These calculated values have been blurred a little, so none is exact.

Evaluating the upper-bound estimate of the (0 0 1) in-plane migration energy barrier for nitrogen interstitial migration in indium gallium zinc oxide (P2/m, ordered crystalline, charge state +3) with approximate r2SCAN gives 1.33 eV.
Question: For a pair made of a germanium vacancy and a substitutional silicon impurity at the germanium site (V_Ge–Si_Ge) in argutite (germanium oxide) (remark: Si_Ge–v_Ge can rearrange into a lower defect), what is the (3-/2-) thermodynamic transition level above the valence band edge in approximate PBE0? Answer: 1.4 eV.
The approximate r2SCAN number for the per-defect segregation energy of the C-doped Cu Σ19(116) grain boundary (2-fold cell, dopants in interstitial positions 1 and 3 plus the roomy substitutional position) is about -1.21 eV.
Within approximate r2SCAN, the activation energy for diffusion (Ea) for vacancy-mediated vanadium diffusion on the molybdenum sublattice in molybdenum (Im3̄m, bcc) comes to 4.25 eV.
As for a Σ = 9 (114) grain boundary in W with solute B in interstitial void 1, the per-defect segregation energy with approximate HSE06 (Ansatz, on a learned potential's structure, coarse mesh) comes out at -3.92 eV.
